# A fitted model's guesses for known or invented materials

Formula  Space group  Method  RMS Fermi velocity [×10⁵ m/s]
Ru₅PdSnAl₅  P4/mmm, tetragonal  ML-DFT-r2SCAN  5.81
SrFeAgP2  I-4m2  ML-DFT-r2SCAN  2.91
GaK₃As  Cmcm, orthorhombic  ML-DFT-r2SCAN  4.30
GaRuIn₂  P4mm, tetragonal  ML-DFT-r2SCAN  6.26
GaNi₂Sr₂Si  P4mm, tetragonal  ML-DFT-r2SCAN  4.24
Pt₂CoFeGaHo  Pmma, orthorhombic  ML-DFT-r2SCAN  3.94
Zr4CoSi  P4/mcc  ML-DFT-r2SCAN  2.17
Pt₈ScTe₂  Immm, orthorhombic  ML-DFT-r2SCAN  4.01
Cu₁₆Ca₇Sr₃As₁₈  P3̄1m, trigonal  ML-DFT-r2SCAN  4.16
LiZr₃O  Cmcm, orthorhombic  ML-DFT-r2SCAN  3.26
AgZr₄Pt  C2/m, monoclinic  ML-DFT-r2SCAN  4.31
Y6P2Te3S  C2/m  ML-r2SCAN+rVV10  5.23
Ga₅Pt₂Ag₄  Pmmm, orthorhombic  ML-DFT-r2SCAN  8.6
Mn₄Ta₃Ti  P4/mmm, tetragonal  ML-DFT-r2SCAN  4.96
Ni₂Zr₃Hf₂  C2/m, monoclinic  ML-DFT-r2SCAN  2.40
Cu₂Ni₆Y₃  Im3̄m, cubic  ML-DFT-r2SCAN  2.63
Ca2AuIn3Ge4  P-4m2  ML-DFT-r2SCAN  9.0
Pt₁₂Ag₃InZr₈  P4/mmm, tetragonal  ML-DFT-r2SCAN  5.11
Sc2VGe6  Imma  ML-DFT-r2SCAN  4.72
Sc3Mn2In4  C2/m  ML-DFT-r2SCAN  2.86
NaBi3O8  Cmmm  ML-DFT-r2SCAN  2.07
In₉MgSc₂  P4/mmm, tetragonal  ML-DFT-r2SCAN  7.70
Cu9GaSn2  P4/mmm  ML-DFT-r2SCAN  10.6
Y2Cu7Al3  P2/m  ML-DFT-r2SCAN  5.96
AlSc₂₂Ca₃  P321, trigonal  ML-DFT-r2SCAN  1.33
Ga₃Ta₂Ti₄P₃  C2/c, monoclinic  ML-DFT-r2SCAN  3.19
AlCu₄La  Fmmm, orthorhombic  ML-DFT-r2SCAN  4.96
Zn₃Cr₄Y₂N₃  C2/c, monoclinic  ML-DFT-r2SCAN  1.73
HfRe₂NiP₄  P2/m, monoclinic  ML-DFT-r2SCAN  3.92
Zn₂Pd₂Ca₃P₄  P2/c, monoclinic  ML-DFT-r2SCAN  5.25
Ag₄ZnSc₃Ba₂Ge₅  C2, monoclinic  ML-DFT-r2SCAN  3.31
Ni₃In₂Mn₃C₈  Pmn2₁, orthorhombic  ML-DFT-r2SCAN  2.64